Machine-learning estimates, not calculations

Task: estimate the ML-r2SCAN+rVV10 result for P6/mmm YB2(10-11) deposited on I4/mmm HfH2(101).
Answer: work of separation 2.27 J/m²

Q: What does ML-r2SCAN+rVV10 give for Fm-3m Au(100) deposited on I-42m Cu2ZnGeSe4(001) (remark: this method failed a lab check: work of separation)?
A: The work of separation is 1.08 J/m².

Task: estimate the ML-r2SCAN+rVV10 result for P-6m2 TaN(10-11) deposited on P6_3/mmc PtSb(10-10).
Answer: work of separation 2.67 J/m²

Q: What does ML-r2SCAN+rVV10 give for Cmcm YGe(001) deposited on P6_3/mmc Ru2B3(10-12)?
A: The work of separation is 2.8 J/m².

Task: estimate the ML-r2SCAN+rVV10 result for P6/mmm HfB2(10-11) on Pnma NaMgF3(001) (remark: this method failed a lab check: work of separation).
Answer: work of separation 1.12 J/m²

Task: estimate the ML-r2SCAN+rVV10 result for RuAl(110) on MgB2(10−11) (aluminium diboride structure) (remark: this method has passed no lab check, and failed one on pairs that react).
Answer: work of separation 3.57 J/m²

Task: estimate the ML-r2SCAN+rVV10 result for P42/mnm MoO2(101) on Pm-3m BaMoO3(111).
Answer: work of separation 3.11 J/m²

Q: What does ML-r2SCAN+rVV10 give for Fm-3m Th(111) deposited on P6_3/mmc Ti3AlC2(0001)?
A: The work of separation is 3.01 J/m².

Task: estimate the ML-r2SCAN+rVV10 result for Pm-3n Nb3Pt(110) deposited on Fd-3m Gd2Sn2O7(110) (remark: this method failed a lab check: work of separation).
Answer: work of separation 2.62 J/m²

Task: estimate the ML-r2SCAN+rVV10 result for Fm-3m GeTe(111) on Fm-3m HfO2(111).
Answer: work of separation 0.46 J/m²

Task: estimate the ML-r2SCAN+rVV10 result for C2/c BiVO4(11-1) deposited on Fm-3m K2SnCl6(100).
Answer: work of separation 0.28 J/m²

Q: What does ML-r2SCAN+rVV10 give for Fd-3m SrPd2(100) on P63/mmc Ti2GaC(0001)?
A: The work of separation is 3.28 J/m².

Task: estimate the ML-r2SCAN+rVV10 result for P63/mmc Ti3Al(0001) on R-3c InF3(0001) (remark: this method failed a lab check: work of separation).
Answer: work of separation 3.13 J/m²

Q: What does ML-r2SCAN+rVV10 give for Im-3m Li(100) deposited on R-3m PdCoO2(0001)?
A: The work of separation is 4.93 J/m².

Task: estimate the ML-r2SCAN+rVV10 result for Pd2Si(10−11) (Fe2P structure) with a La(001) overlayer (remark: this method has passed no lab check, and failed one on pairs that react).
Answer: work of separation 3.03 J/m²

Task: estimate the ML-r2SCAN+rVV10 result for Cmcm YSi(001) deposited on Pm-3m Cu3Au(100).
Answer: work of separation 2.68 J/m²